Neural-network predictions for real and hypothetical materials (not simulated directly)

With ML-DFT-r2SCAN, we obtain for KBaYSi2O7 [P2_1/c] (temperature: 300 K) a κ_lat without phonon-isotope scattering of 1.65 W/mK.
Calculations on Nb2Sn3S8 [Pbam] (at 300 K) with ML-DFT-r2SCAN yield a κ_lat without phonon-isotope scattering of 2.72 W/mK.
With ML-r2SCAN+rVV10, we obtain for Na4BaP2 [R-3m] (temperature: 300) a mean κ_lat at 300 K with no phonon–isotope scattering (r2SCAN phonon BTE) of 1.67 W/mK.
Calculations on CrSeO3·2H2O [P2_1/c] (temperature: 300 K) with ML-r2SCAN+U yield a κ_lat without phonon-isotope scattering of 2.41 W/mK.
With ML-DFT-r2SCAN, we obtain for SrGeIrO6 [P312] (at 300 K) a κ_lat without phonon-isotope scattering of 6.7 W/mK.
Calculations on C18H16CoN14O2 [P1] with ML-r2SCAN+rVV10 yield a mean κ_lat at 300 K with no phonon–isotope scattering (r2SCAN phonon BTE) of 1.70 W/mK.
With ML-DFT-r2SCAN, we obtain for GeHCl [P4/nmm] (temperature: 300 K) a κ_lat without phonon-isotope scattering of 1.76 W/mK.
With ML-DFT-r2SCAN, we obtain for MgB2C2 [Pmmn] a mean κ_lat at 300 K with no phonon–isotope scattering (r2SCAN phonon BTE) of 53 W/mK.
With ML-r2SCAN+rVV10, we obtain for NaTlSe [P4/nmm] (temperature: 300) a mean κ_lat at 300 K with no phonon–isotope scattering (r2SCAN phonon BTE) of 0.73 W/mK.
With ML-DFT-r2SCAN, we obtain for Pa3NpN7 [Cmcm] (temperature: 300) a mean κ_lat at 300 K with no phonon–isotope scattering (r2SCAN phonon BTE) of 7.1 W/mK.
With ML-DFT-r2SCAN, we obtain for BiCuTiO4 [Imma] (temperature: 300 K) a κ_lat without phonon-isotope scattering of 1.84 W/mK.
With ML-r2SCAN+U, we obtain for Fe7NiAu8F48 [P-1] (temperature: 300 K) a κ_lat without phonon-isotope scattering of 1.57 W/mK.
With ML-r2SCAN+rVV10, we obtain for K2NdErZn2Te6 [Cmcm] a mean κ_lat at 300 K with no phonon–isotope scattering (r2SCAN phonon BTE) of 0.90 W/mK.
Calculations on BaAc6NpO13 [R-3] (temperature: 300) with ML-DFT-r2SCAN yield a mean κ_lat at 300 K with no phonon–isotope scattering (r2SCAN phonon BTE) of 3.9 W/mK.
Calculations on Mg2ErRuO6 [Fm-3m] (temperature: 300 K) with ML-DFT-r2SCAN yield a κ_lat without phonon-isotope scattering of 3.8 W/mK.
With ML-DFT-r2SCAN, we obtain for Li3Gd3Te2O12 [Ia-3d] a mean κ_lat at 300 K with no phonon–isotope scattering (r2SCAN phonon BTE) of 5.9 W/mK.